According to ML-DFT-HSE06, amorphous Ge30Ga11Si9Se29S21 (remark: a learned potential made the glass) has a predicted band gap excluding tail states of 2.08 eV.
At the ML-DFT-r2SCAN level, Ta dissolved in Rh at 550 K shows a ΔG$_{seg}$ at grain boundaries of -0.19 eV.